Calculated results with some random noise added

According to approximate DFT-HSE06, O-site S next to Hf-site In (SO–InHf) in monoclinic hafnia (space group No. 14) (remark: In_Hf–S_O(+7) may not be converged; In_Hf–S_O(+5) can rearrange into a lower defect; In_Hf–S_O(+5) may not be converged; a level of In_Hf–S_O may be missing) has a (7+/5+) transition level above the valence band of 1.1 eV.
At the approximate DFT-HSE06 level, a single vacancy next to a substitutional In impurity (VSi–InSi) in diamond cubic silicon shows a (0/1−) acceptor level above the valence band of 0.36 eV.
At the approximate DFT-HSE06 level, Zr-site Mg (MgZr) in monoclinic zirconium dioxide (space group No. 14) (remark: the host may rearrange around Mg_Zr(+2); the host may rearrange around Mg_Zr(+1)) shows a (2+/1+) double donor level above the valence band of -0.03 eV.
At the approximate DFT-HSE06 level, Cl on C's site next to Si on C's site in 4H-SiC (space group P63mc) shows a (3+/2+) triple donor level above the valence band of 1.41 eV.
According to approximate DFT-HSE06, Al-site Si next to Al-site Ga (SiAl–GaAl) in alpha-aluminum oxide (space group No. 167) has a (1+/1−) transition level above the valence band of 7.07 eV.